Machine-learning estimates, not calculations

[ML-predicted r2SCAN+rVV10] R-3 Pd20Te7(11-20) on Fm-3m BaF2(111) (remark: this method failed a lab check: work of separation): work of separation per unit area = 0.41 J m⁻²
[ML-predicted r2SCAN+rVV10] TiH2(112) on top of WSi2(101): work of separation per unit area = 2.5 J m⁻²
[ML-predicted r2SCAN+rVV10] Cu2O(111) on top of GaS(0001): work of separation per unit area = 0.59 J m⁻²
[ML-predicted r2SCAN+rVV10] RuAs2(010) on top of CaAl4O7(100): work of separation per unit area = 0.79 J m⁻²
[ML-predicted r2SCAN+rVV10] Zr2Ni(110) on top of Sr2NI(10-14) (remark: this method failed a lab check: work of separation): work of separation per unit area = 1.47 J m⁻²
[ML-predicted r2SCAN+rVV10] Pm-3m YPt3(111) on P21/c MoO2(10-1): work of separation per unit area = 1.59 J m⁻²
[ML-predicted r2SCAN+rVV10] ThNi2(0001) on top of V2GaC(0001): work of separation per unit area = 5.15 J m⁻²
[ML-predicted r2SCAN+rVV10] AuSn(10-11) on top of Cu15Si4(100): work of separation per unit area = 2.06 J m⁻²
[ML-predicted r2SCAN+rVV10] K2O(111) on top of TiO2(100) (P4_2/mnm): work of separation per unit area = 0.54 J m⁻²
[ML-predicted r2SCAN+rVV10] Au(111) on top of TbHg(100): work of separation per unit area = 3.19 J m⁻²
[ML-predicted r2SCAN+rVV10] AlGaAs2(100) [zincblende (110)] on top of CaNb2O4(100): work of separation per unit area = 0.97 J m⁻²
[ML-predicted r2SCAN+rVV10] P63/mmc Co(10-11) on Pm-3m TiTc(110): work of separation per unit area = 4.88 J m⁻²